# Estimates from a network trained on simulations for materials that may not exist (not simulated directly)

Task: estimate the ML-r2SCAN meta-GGA result for La2MgZnS5 (Cmc21, no. 36).
Answer: optical dielectric constant calculated with r2SCAN 6.62

Q: What does ML-r2SCAN meta-GGA give for Ca6Sb3MoN11 (R3m)?
A: The optical dielectric constant calculated with r2SCAN is 5.98.

Q: What does ML-r2SCAN meta-GGA give for In6GeSe5S5 (C2, no. 5)?
A: The optical dielectric constant calculated with r2SCAN is 6.24.

Q: What does ML-HSE06 hybrid DFT give for Ba3CaMo4O16 (P1, no. 1)?
A: The optical permittivity ε_opt is 3.24.

Task: estimate the ML-r2SCAN meta-GGA result for Na4BaAs2 (R-3m, no. 166).
Answer: optical dielectric constant calculated with r2SCAN 7.14

Task: estimate the ML-HSE06, on the structure from r2SCAN result for Gd3Al5O12 (gadolinium aluminum garnet) (Ia-3d, no. 230).
Answer: ε∞ (HSE06) 3.40

Q: What does ML-HSE06 hybrid DFT give for BaBeTe2 (C2/c, no. 15)?
A: The optical permittivity ε_opt is 6.22.

Q: What does ML-HSE06 hybrid DFT give for Cs3AsTe3 (P21/c)?
A: The optical permittivity ε_opt is 4.86.

Q: What does ML-r2SCAN meta-GGA give for C3H8N2S2 (P21/c, no. 14)?
A: The optical dielectric constant calculated with r2SCAN is 3.13.

Task: estimate the ML-HSE06 hybrid DFT result for InAlF6 (R-3, no. 148).
Answer: optical permittivity ε_opt 2.05

Task: estimate the ML-r2SCAN meta-GGA result for Ca2P2O7 (calcium pyrophosphate) (P-1, no. 2).
Answer: optical permittivity ε_opt 2.78

Task: estimate the ML-r2SCAN meta-GGA result for Ca4Zn7HgAs8 (C2/c).
Answer: optical dielectric constant calculated with r2SCAN 12.2

Q: What does ML-r2SCAN meta-GGA give for Ag3TaTe2O2 (C2/c, no. 15)?
A: The optical permittivity ε_opt is 7.64.

Task: estimate the ML-r2SCAN meta-GGA result for Cs4(OCN)Cl3 (I4mm, no. 107).
Answer: optical permittivity ε_opt 2.44

Q: What does ML-r2SCAN meta-GGA give for Pb2Gd22O35 (P2/m, no. 10)?
A: The optical permittivity ε_opt is 4.31.

Q: What does ML-r2SCAN meta-GGA give for Sc3GaTi2O10 (P21, no. 4)?
A: The optical dielectric constant calculated with r2SCAN is 4.88.

Task: estimate the ML-r2SCAN meta-GGA result for LuHO (lutetium oxyhydride) (F-43m, no. 216).
Answer: optical dielectric constant calculated with r2SCAN 4.50

Task: estimate the ML-HSE06 hybrid DFT result for K4Fe3CoSe8O32 (Pna21, no. 33).
Answer: optical permittivity ε_opt 2.87

Task: estimate the ML-r2SCAN and r2SCAN+rVV10 result for KYZr2Te6 (P-31m, no. 162).
Answer: optical permittivity ε_opt 8.7

Task: estimate the ML-HSE06, on the structure from r2SCAN result for Mg8Be2GeSi5B4O28 (P-4, no. 81).
Answer: ε∞ (HSE06) 2.64

Task: estimate the ML-HSE06 hybrid DFT result for Ba3Ag2H12 (P-31c, no. 163).
Answer: optical permittivity ε_opt 4.31

Task: estimate the ML-r2SCAN meta-GGA result for La2Na2O2SeS (P4mm, no. 99).
Answer: optical permittivity ε_opt 4.55

Q: What does ML-HSE06 hybrid DFT give for Ra3CrTaO7 (C2)?
A: The optical permittivity ε_opt is 4.40.

Task: estimate the ML-HSE06 hybrid DFT result for C16H19BrN2O (P-1, no. 2).
Answer: optical permittivity ε_opt 2.84